A fitted model's guesses for possibly hypothetical materials (not first-principles results).

When YMg16In12 in I-43m is calculated with ML-r²SCAN, the bulk modulus (K) is 47 GPa.